Note: every value here is a machine-learned estimate of the named method's result; none was calculated or measured. Some random noise has been added.

Our ML-estimated r2SCAN+rVV10 estimate of the relaxed adhesion energy (work per area to split the interface, minimized over which surface keeps the impurity) for Bi(0001) deposited over 9.7 Cl atoms per square nanometre on molybdenum disilicide-type MoSi2(101) (remark: this method has passed no lab check, and failed one on pairs that react) is 0.31 J/m².
For a vacancy whose nearest neighbours include two P and two As in Si (Fd-3m) (remark: all defects neutral), the total cluster binding energy at the ML-estimated HSE06 level of theory is 7.1 eV.
The value we adopt for the ML-estimated HSE06 defect-defect binding energy of C occupying one O site in the first coordination shell of an extra Au atom between lattice sites in rutile GeO2 (remark: all defects neutral) is 1.7 eV.
System: a defect pair in SiGe, ordered as zinc blende (the real alloy is random) with a single Au atom replacing Ge next to an interstitial O atom; functional: ML-estimated HSE06; defect-pair binding energy (all species neutral, positive for attraction): 0.53 eV.
